{"compound": "Ti₃Sb on BeTe(001)", "method": "ML-r2SCAN meta-GGA", "areal energy density of the interface [J m⁻²]": 0.40}
{"compound": "P-3m1 Rb2PtC2(11-20) on R-3c AlF3(10-14), fit 3", "method": "ML-r2SCAN+rVV10", "remark": "this method failed a lab check", "work of separation [J m⁻²]": 0.71}
{"compound": "TaCr2 on ZnTe(110)", "method": "ML-r2SCAN meta-GGA", "areal energy density of the interface [J m⁻²]": 1.36}
{"compound": "LaZn5 on BeTe(110)", "method": "ML-r2SCAN with HSE06 band edges", "remark": "this method failed a lab check", "electron injection barrier [eV]": 1.53}
{"compound": "a-La₂O₃-Al₂O₃ (molar ratio 63:37)", "method": "ML-r2SCAN+rVV10", "remark": "a learned potential made the glass", "mass density [g cm⁻³]": 5.35}
{"compound": "NiOsO₄", "space_group": "Cmm2, no. 35", "method": "ML-HSE06 hybrid DFT", "estimated bandgap [eV]": 0.72}
{"compound": "monolayer BiOBr on ZrSiSe", "method": "ML-r2SCAN+rVV10 with HSE06 band edges", "remark": "this method failed a lab check", "electron injection barrier [eV]": 0.06}
{"compound": "amorphous Ni₅₃Zr₃₀Cr₁₇ alloy", "method": "ML-r2SCAN meta-GGA", "remark": "a learned potential made the glass", "mass density [g cm⁻³]": 7.66}
{"compound": "Sb(0001) on top of YF₃(010)", "method": "ML-r2SCAN+rVV10 with HSE06 band edges", "electron injection barrier [eV]": 3.97}
{"compound": "Cs₃RbF₄", "space_group": "Cmmm, no. 65", "method": "ML-r2SCAN+rVV10", "hole effective mass m_h* [m₀]": 2.09}
{"compound": "SrNd₂Ga₂O₇", "space_group": "P2₁/c, no. 14", "system": "(100) surface plane, from the bulk band edges", "method": "ML-HSE06 hybrid DFT", "remark": "4f levels left out", "IP [eV]": 6.20}
{"compound": "MoSSe monolayer (Se side down) on a Mo(110) electrode", "method": "ML-r2SCAN+rVV10 with HSE06 band edges", "remark": "this method failed a lab check", "electron injection barrier [eV]": 0.88}
{"compound": "La₁₄V₇Ga₄Co₇Ni₃₂Sn", "space_group": "Cmmm, no. 65", "method": "ML-r2SCAN meta-GGA", "estimated bandgap [eV]": 0.00}
{"compound": "a-Te₀.₅₆Sc₀.₄₄O₁.₂₇N₀.₃₄", "method": "ML-HSE06 hybrid DFT", "remark": "a learned potential made the glass", "estimated gap with tail states [eV]": 3.13}
{"compound": "zirconium", "space_group": "P6₃/mmc, no. 194", "system": "Ge in dilute solid solution", "method": "ML-r2SCAN meta-GGA", "ΔH_sol (elemental solute reference) [eV]": -1.07}
{"compound": "Co4CuAl5", "space_group": "P4/mmm", "system": "(001) surface", "method": "ML-r2SCAN meta-GGA", "surface formation energy [J m⁻²]": 2.04}